{"formula": "tetragonal BeIn2Se4", "sg": "#121", "xc": "ML-r²SCAN", "bulk modulus [GPa]": 38.6}
{"formula": "trigonal V2Mo6Cr", "sg": "#164", "xc": "ML-r²SCAN", "bulk modulus [GPa]": 240}
{"formula": "orthorhombic Ta5In", "sg": "#65", "xc": "ML-r²SCAN", "bulk modulus [GPa]": 186}
{"formula": "Zr9Re15Rh4", "sg": "I213", "xc": "ML-r²SCAN", "bulk modulus [GPa]": 251}
{"formula": "monoclinic Hf3Mg16Sc3Ga2", "sg": "#10", "xc": "ML-r²SCAN", "bulk modulus [GPa]": 52}
{"formula": "Mn3Fe9Si4", "sg": "Amm2", "xc": "ML-r²SCAN", "bulk modulus [GPa]": 156}
{"formula": "MgAg5In2", "sg": "I4/mmm", "xc": "ML-r²SCAN", "bulk modulus [GPa]": 83}
{"formula": "orthorhombic Ti9BeAl2Ir12", "sg": "#31", "xc": "ML-r²SCAN", "bulk modulus [GPa]": 246}
{"formula": "orthorhombic BaCuPt2", "sg": "#63", "xc": "ML-r²SCAN", "bulk modulus [GPa]": 89}
{"formula": "TaS", "sg": "C2/m", "xc": "ML-r²SCAN", "bulk modulus [GPa]": 129}
{"formula": "monoclinic Y3Cu2Al4", "sg": "#12", "xc": "ML-r²SCAN", "bulk modulus [GPa]": 80}
{"formula": "tetragonal CaYCuZn", "sg": "#99", "xc": "ML-r²SCAN", "bulk modulus [GPa]": 51.2}
{"formula": "monoclinic La4GdO7", "sg": "#8", "xc": "ML-r²SCAN", "bulk modulus [GPa]": 112}
{"formula": "orthorhombic K5Fe3Pb6O5", "sg": "#59", "xc": "ML-r²SCAN+rVV10", "bulk modulus [GPa]": 30.3}
{"formula": "CaVN2", "sg": "P21/c", "xc": "ML-r²SCAN", "bulk modulus [GPa]": 111}
{"formula": "tetragonal Sc4HfZn5", "sg": "#123", "xc": "ML-r²SCAN", "bulk modulus [GPa]": 89}
{"formula": "monoclinic Ca3NdMn2Ni2O12", "sg": "#9", "xc": "ML-r²SCAN+U", "bulk modulus [GPa]": 173}
{"formula": "monoclinic Pa4CrO5", "sg": "#10", "xc": "ML-r²SCAN+U", "bulk modulus [GPa]": 168}
{"formula": "hexagonal Ti3O2Si3", "sg": "#193", "xc": "ML-r²SCAN", "bulk modulus [GPa]": 165}
{"formula": "orthorhombic Ag2PdBr4", "sg": "#65", "xc": "ML-r²SCAN+rVV10", "bulk modulus [GPa]": 29.6}
{"formula": "trigonal Hf3Ti3Sn2Ge4", "sg": "#164", "xc": "ML-r²SCAN", "bulk modulus [GPa]": 120}
{"formula": "tetragonal Y2ScCu3", "sg": "#123", "xc": "ML-r²SCAN", "bulk modulus [GPa]": 81}
{"formula": "orthorhombic Gd2Sc3In3O12", "sg": "#54", "xc": "ML-r²SCAN", "bulk modulus [GPa]": 164}
{"formula": "tetragonal ordered Ti2.5Hf0.5Zn", "sg": "#115", "xc": "ML-r²SCAN", "bulk modulus [GPa]": 112}